Estimates from a network trained on simulations for materials that may not exist

Calculations on GeTeSeS glass (atomic ratio Ge:Te:Se:S = 28:44:8:20) with ML-r2SCAN (remark: a learned potential made the glass) yield a static dielectric constant of 16.
With ML-HSE06 with spin–orbit coupling, we obtain for a Hg0.4375Mg0.5625S/Al0.625Ga0.375As0.9375Sb0.0625 heterostructure on In0.4375Ga0.5625P(001) (remark: this method failed a lab check) a valence band lineup (Hg0.4375Mg0.5625S measured from Al0.625Ga0.375As0.9375Sb0.0625) of -1.3 eV.
Calculations on Sc8Si20Ni3Au (Cmmm) with ML-r2SCAN yield an electron-phonon resistivity at 300 K of 30 μΩ-cm.
Calculations on triclinic IrLiCs2Br6 (P-1) with ML-r2SCAN+U+rVV10 yield a predicted Eg of 2.0 eV.
Calculations on orthorhombic RaOHF (Pmn21) with ML-HSE06+D3 yield a predicted Eg of 5.9 eV.
With ML-r2SCAN, we obtain for the (010) monoclinic Cu2CrVAl2O8 surface (Pc) an E_vac − EF of 5.1 eV.
With ML-r2SCAN with HSE06 band edges, we obtain for interstitial Ba in LiBaGdO3 (Cmcm) (remark: further charges may be stable) a donor level (+/0) above Ev of 4.3 eV.
With ML-r2SCAN+rVV10, quasi-harmonic to first order, we obtain for Be2PN3 (C2) a direction-averaged linear expansion coefficient αL(300 K) computed with the r2SCAN functional of 4 ×10⁻⁶ K⁻¹.
With ML-r2SCAN, we obtain for RbBiO3 (Fd-3m) an average electron effective mass of 0.24 mₑ.
Calculations on triclinic CuGeF6 (P-1) with ML-HSE06 yield a high-frequency relative permittivity of 2.2.
Calculations on a P-3m1 Ni2In3(0001)/P-3m1 La2O2S(0001) stack with ML-r2SCAN+rVV10 with HSE06 band edges (remark: this method failed a lab check) yield a ΦBn of 1.4 eV.
With ML-r2SCAN+rVV10, we obtain for monoclinic La8Si2AgBi2Se3 (P2/m) a Drude plasma energy ħΩ_p of 1.9 eV.